* Nb3PIr3AuN4 in R-3m, (0001) facet: ML-r²SCAN surface energy σ 1.03 J/m2